{"formula": "CdGe4Te4Se", "sg": "P3m1", "case": "temperature: 300", "xc": "ML-r2SCAN meta-GGA", "isotropic average of the lattice thermal conductivity tensor at 300 K without isotopic disorder (phonon Boltzmann equation, r2SCAN meta-GGA) [W m-1 K-1]": 1.31}